ZnO(0001)/YH2 interface / ML-r²SCAN with HSE06 band edges (remark: this method failed a lab check) / n-type Schottky barrier height: -0.39 eV
PdSn on SiGe(110) / ML-r²SCAN with HSE06 band edges (remark: this method failed a lab check) / n-type Schottky barrier height: 0.78 eV